Surrogate-model predictions

surrogate HSE06 predicts that the Br_As-Re_In pair in CuAu-type InGaAs2 (an ordered alloy) has a stabilization energy of the pair in Br_As(+2) + Re_In(0) + e⁻ → Br_As–Re_In(+1) of 0.39 eV.